Compound; Space group; Method; Interband ε2 (2 eV)
Sr6CrIn3Ga9Ru3; R3m; ML-r²SCAN; 17.1